compound  theory  remark  electron barrier [eV]
Nb3In deposited on GaAs(001)  ML-r2SCAN with HSE06 band edges  this method failed a lab check  0.6